Neural-network predictions for real and hypothetical materials (not calculations)

formula  symmetry  theory  me* [m_0]
KCaBrF2  P4/mbm, #127  ML-r²SCAN+rVV10  0.5